compound, method, remark, estimated Tauc gap energy ET [eV]
amorphous Zr0.68Al0.2Ta0.12O1.96, ML-r2SCAN with HSE06's shift, a learned potential made the glass; this method failed a lab check, 5.04
amorphous Lu0.56Si0.36Ti0.08O1.72, ML-r2SCAN with HSE06's shift, a learned potential made the glass; this method failed a lab check, 4.51
amorphous Si74Y26 oxynitride with 55% N, ML-r2SCAN with HSE06's shift, a learned potential made the glass; this method failed a lab check, 4.57
amorphous Mg0.58Si0.42O1.42, ML-r2SCAN with HSE06's shift, a learned potential made the glass; this method failed a lab check, 5.62
amorphous scandium hafnium oxynitride (Sc0.63Hf0.37O0.932N0.502), ML-r2SCAN with HSE06's shift, a learned potential made the glass; this method failed a lab check, 3.53
amorphous Sn0.34Se0.29Sb0.26Te0.11, ML-r2SCAN with HSE06's shift, a learned potential made the glass; this method failed a lab check, 0.40
amorphous P0.64Na0.29Ga0.07, ML-r2SCAN with HSE06's shift, a learned potential made the glass; this method failed a lab check, 1.99
amorphous Ta82Ba13Cu5 oxide, ML-r2SCAN with HSE06's shift, a learned potential made the glass; this method failed a lab check, 4.59
amorphous B0.65Zn0.29Al0.06O1.35, ML-r2SCAN with HSE06's shift, a learned potential made the glass; this method failed a lab check, 5.29
amorphous Te0.52Sb0.25Bi0.23, ML-r2SCAN with HSE06's shift, a learned potential made the glass; this method failed a lab check, 0.73
amorphous Al0.85Ti0.08Ta0.07Ox, ML-r2SCAN with HSE06's shift, a learned potential made the glass; this method failed a lab check, 4.41
amorphous Sb20Te41Se39, ML-r2SCAN with HSE06's shift, a learned potential made the glass; this method failed a lab check, 0.74
amorphous zirconium lanthanum aluminum oxynitride (Zr0.7La0.27Al0.03O0.906N0.629), ML-r2SCAN with HSE06's shift, a learned potential made the glass; this method failed a lab check, 3.19
amorphous Ge69Ti16C11Se4 oxide, ML-r2SCAN with HSE06's shift, a learned potential made the glass; this method failed a lab check, 4.92
amorphous Se0.53Te0.33P0.14, ML-r2SCAN with HSE06's shift, a learned potential made the glass; this method failed a lab check, 0.91
amorphous silicon aluminum hafnium oxynitride (Si0.69Al0.21Hf0.1O0.948N0.632), ML-r2SCAN with HSE06's shift, a learned potential made the glass; this method failed a lab check, 4.50